Learned estimates of DFT results for materials that may not exist (not simulated directly).

Crystal & Space group & Case & Functional & Frequency at 50% cumulative lattice thermal conductivity [cm⁻¹] \\
\hline
Sn4YLa3O14 & C2, no. 5 & calculated at 300 K & ML-r2SCAN & 50 \\
Fe2Al4O9 & Pna21, no. 33 & calculated at 300 K & ML-r2SCAN & 76 \\
AcPrO3 & Pnma, no. 62 & calculated at 300 K & ML-r2SCAN+U & 47 \\
PbCa5S6 & C2/m, no. 12 & calculated at 300 K & ML-r2SCAN & 57 \\
Ag4O3F5 & Cmcm, no. 63 & calculated at 300 K & ML-r2SCAN+U & 40 \\
ULa3O6I3 & P63/m, no. 176 & calculated at 300 K & ML-r2SCAN & 41 \\
H2OsS2F4 & Fm-3m, no. 225 & calculated at 300 K & ML-r2SCAN & 36 \\
LaNaS2 & P-4m2, no. 115 & calculated at 300 K & ML-r2SCAN & 55 \\
SnCa4O6 & R-3c, no. 167 & calculated at 300 K & ML-r2SCAN & 79 \\
ReFe3MnF14 & C2/c, no. 15 & calculated at 300 K & ML-r2SCAN+U & 50 \\
SrVO4 & P2/c & at 300 K & ML-r2SCAN & 58 \\
PaAlLaO6 & P21, no. 4 & calculated at 300 K & ML-r2SCAN & 51 \\
Sr2Hf3S8 & C2/m & at 300 K & ML-r2SCAN+rVV10 & 33 \\
ZnRa2SbN & P21/m, no. 11 & calculated at 300 K & ML-r2SCAN+rVV10 & 34 \\
ordered BeZn3Te0.5Se2S1.5 & I-42d, no. 122 & calculated at 300 K & ML-r2SCAN+rVV10 & 42 \\
HfCoTeO6 & P312 & at 300 K & ML-r2SCAN+U & 68 \\
CTe & Fm-3m, no. 225 & calculated at 300 K & ML-r2SCAN & 80 \\
NaSi2N3 & Cmc21 & at 300 K & ML-r2SCAN & 110 \\
Sr2AsO4Br & Pbcm, no. 57 & calculated at 300 K & ML-r2SCAN & 50 \\
CrSnSbO6 & P42nm, no. 102 & calculated at 300 K & ML-r2SCAN+U & 89 \\
BiCaO2F & Pnna & at 300 K & ML-r2SCAN+rVV10 & 44 \\
HfLi2Cs2O4 & P-1, no. 2 & calculated at 300 K & ML-r2SCAN & 31 \\
H4SiO4 & P42/n, no. 86 & calculated at 300 K & ML-r2SCAN & 64 \\
CaBa2O3 & Fddd, no. 70 & calculated at 300 K & ML-r2SCAN & 43 \\
Ca6YAl(BO3)6 & R-3 & at 300 K & ML-r2SCAN & 69 \\
PbSeS3 & R3, no. 146 & calculated at 300 K & ML-r2SCAN+rVV10 & 24 \\
BGeS3 & C2/m & at 300 K & ML-r2SCAN+rVV10 & 61 \\
Ca3SO6 & R-3, no. 148 & calculated at 300 K & ML-r2SCAN & 80 \\
BiK6SbBr12 & R3, no. 146 & calculated at 300 K & ML-r2SCAN+rVV10 & 19 \\
LaCrS3 & Pnma & at 300 K & ML-r2SCAN & 61 \\
TlCsO2 & R-3m, no. 166 & calculated at 300 K & ML-r2SCAN & 59 \\
BeLi2SiTeS3 & Cm, no. 8 & calculated at 300 K & ML-r2SCAN & 47 \\